A fitted model's guesses for possibly hypothetical materials (not calculations):

When the interface of GaAs with AlAsP (81.25% P), coherently strained to (001)-oriented InP is calculated with ML-HSE06+SOC (remark: this method failed a lab check), the valence band offset ΔE_v (positive if lower in AlAs₀.₁₈₇₅P₀.₈₁₂₅) is 0.7 eV.
When a-In-Ga-Sn-O (cation ratio In:Ga:Sn = 59:25:16) is calculated with ML-DFT-r2SCAN (remark: a learned potential made the glass), the ε(0) is 15.
We ran ML-r2SCAN with HSE06's shift on amorphous Ni51Si49 oxide (remark: a learned potential made the glass; this method failed a lab check) and found that its estimated E_Tauc is 4.8 eV.
When melt-quenched amorphous Ga₃₃Ge₂₈Sb₃₉ is calculated with ML-DFT-HSE06 (remark: a learned potential made the glass), the estimated band gap (tail states excluded) is 1.5 eV.
We ran ML-r2SCAN+rVV10 on the NbSe₂ (0001)/CuBS₂ (110) interface (remark: this method failed a lab check) and found that its work of separation W_sep is 0.3 J/m2.
We ran ML-DFT-r2SCAN on Ag₂GeS₃ (10-1) [P2₁/c] (from the bulk band edges) and found that its IP is 5.9 eV.
We ran ML-DFT-r2SCAN on amorphous HfO₂ with a largely disordered CuLa metal gate, interfacial oxygen 4.5 nm⁻² (remark: a learned potential made the glass) and found that its rigid work of separation is 3.5 J/m2.
We ran ML-r2SCAN+rVV10 on Mg4SnO5 [P1] and found that its isotope-pure κ_ph at T = 300 K, averaged over directions (BTE, r2SCAN) is 6 W/m-K.